{"formula": "Rb₂TeCl₆(110) deposited on ZrSe₂(0001)", "xc": "ML-r2SCAN+rVV10 with HSE06 band edges", "valence offset (film less substrate) [eV]": -1.1}
{"formula": "Sc₈Al₂N₃", "sg": "C2/m, No. 12", "case": "(110) surface", "xc": "ML-r²SCAN", "surface energy [J/m2]": 1.5}
{"formula": "film of NbB on β-Ga₂O₃(2̄01)", "xc": "ML-r2SCAN with HSE06 band edges", "remark": "this method failed a lab check", "electron barrier [eV]": -0.1}
{"formula": "β-Sc₀.₇₅In₀.₅Ga₀.₇₅O₃/β-Al₀.₅In₀.₂₅Ga₁.₂₅O₃ heterojunction on a (001) β-Al₀.₅Ga₁.₅O₃ substrate", "xc": "an ML model of a dielectric-dependent hybrid with spin–orbit coupling", "remark": "this method failed a lab check", "electron barrier from the first layer into the second [eV]": 0.0}
{"formula": "La₃As₂Sb", "sg": "Immm, No. 71", "xc": "ML-r²SCAN", "phonon-limited resistivity at 300 K [μΩ cm]": 49}
{"formula": "Ga2ScP3O12", "sg": "P63/m", "case": "(0001) surface", "xc": "ML-r²SCAN", "ionization energy [eV]": 7.0}
{"formula": "K₂Zn₈Ag₉Pt₄", "sg": "Immm, No. 71", "xc": "ML-r²SCAN", "phonon-limited resistivity at 300 K [μΩ cm]": 13}
{"formula": "amorphous SiO2/HfO2 with an oxide layer of 50% Ge and 50% Y", "xc": "ML-r²SCAN", "remark": "a learned potential made the glass; this method failed a lab check; the HfO2 is largely crystalline", "threshold shift [V]": -0.19}
{"formula": "As₀.₃₃Te₀.₁₁Se₀.₃₁S₀.₂₅ glass", "xc": "ML-r2SCAN+rVV10", "remark": "a learned potential made the glass", "formation energy [eV/atom]": 0.0}
{"formula": "Mn₃Ga₂Ti₃O₁₂", "sg": "Ia3̄d, No. 230", "case": "(110) surface", "xc": "ML-r²SCAN", "ionization energy [eV]": 5.2}
{"formula": "Gd₅Bi₅S₁₄", "sg": "P3m1, No. 156", "xc": "ML-r²SCAN", "shear modulus [GPa]": 16}
{"formula": "Zn₂Ru(CO)₆", "sg": "I4̄, No. 82", "xc": "ML-r²SCAN", "static permittivity": 5.0}
{"formula": "monolayer GaTe on Ti3C2Cl2", "xc": "ML-r2SCAN+rVV10", "unrelaxed work of separation [J/m²]": 0.2}
{"formula": "ScHf(CN₂)₂N", "sg": "P6₃/mmc, No. 194", "xc": "ML-r2SCAN+rVV10", "hole mass [m_e]": 1.1}
{"formula": "Sn₁₇H₁₄O₄", "sg": "P1̄, No. 2", "xc": "ML-r2SCAN+rVV10", "mean electron mass [m_e]": 0.5}
{"formula": "NaTa₀.₂₅Sb₀.₇₅O₃/KTa₀.₂₅Nb₀.₇₅O₃ heterojunction on a (001) Ba₀.₅Pb₀.₅Zr₀.₅Ge₀.₅O₃ substrate", "xc": "an ML model of a dielectric-dependent hybrid with spin–orbit coupling", "remark": "this method failed a lab check", "electron barrier from the first layer into the second [eV]": -0.1}
{"formula": "Mg₅Zn₅Se₈O₂", "sg": "Ama2, No. 40", "case": "antisite Se on the Mg sublattice", "xc": "ML-r2SCAN with HSE06 band edges", "remark": "further charges may be stable", "transition level above valence band (+1/0) [eV]": 0.8}
{"formula": "GaSb", "sg": "F-43m", "case": "(110) surface, from the bulk band edges", "xc": "ML-r2SCAN+rVV10", "ionization energy [eV]": 4.7}
{"formula": "LaAuSb", "sg": "P2₁2₁2, No. 18", "case": "(201) surface", "xc": "ML-r²SCAN", "work function [eV]": 3.6}
{"formula": "Pu2AlSi2", "sg": "P4/mbm", "xc": "ML-r²SCAN", "mean linear thermal expansion at 300 K [ppm/K]": 12}
{"formula": "In₀.₃₄Se₀.₆₆ glass", "xc": "ML-r2SCAN+rVV10", "remark": "a learned potential made the glass", "formation energy [eV/atom]": -0.5}
{"formula": "CaHfB2Pt8", "sg": "Pmmn", "xc": "ML-LDA", "predicted band gap [eV]": 0.0}
{"formula": "Ba₂SnSbRu₂O₁₀", "sg": "P2₁/c, No. 14", "xc": "ML-GGA-PBEsol", "bulk modulus [GPa]": 119}
{"formula": "Al₀.₄₅Si₀.₂₈Hf₀.₂₇O₁.₇₇₅ glass", "xc": "ML-r2SCAN+rVV10", "remark": "a learned potential made the glass", "density [g/cm³]": 4.8}
{"formula": "SrBiO₂F", "sg": "P2₁/m, No. 11", "xc": "ML-r²SCAN", "hole mass [m_e]": 1.8}
{"formula": "bilayer FeAsSe3", "xc": "ML-r2SCAN+rVV10", "remark": "this method failed a lab check", "work of separation [J/m²]": 0.31}
{"formula": "Sn₈Te₇Se", "sg": "R3m, No. 160", "xc": "ML-r2SCAN+D4", "energy of formation [eV/atom]": -0.3}
{"formula": "amorphous Ge29Si6Te36Se29", "xc": "an ML model of a learned potential", "density [g/cm³]": 4.6}
{"formula": "GeSb₂Te₄(0001) with a Nb₅Si₃(110) overlayer", "xc": "ML-r2SCAN+rVV10", "remark": "this method failed a lab check", "work of separation [J/m²]": 2.2}
{"formula": "Nb₀.₃₈Al₀.₃₆Hf₀.₁₉Zr₀.₀₇O₂.₀₁ glass", "xc": "ML-r2SCAN+rVV10", "remark": "a learned potential made the glass", "density [g/cm³]": 5.2}
{"formula": "BaAgScSe₃", "sg": "P2₁/m, No. 11", "case": "Mg on the Sc site", "xc": "ML-r2SCAN+rVV10 with HSE06 band edges", "remark": "further charges may be stable", "transition level above valence band (0/-1) [eV]": 0.0}
{"formula": "As₀.₀₉Sb₀.₃₂Se₀.₅₉ glass", "xc": "ML-HSE", "remark": "a learned potential made the glass", "predicted gap without tail states [eV]": 1.8}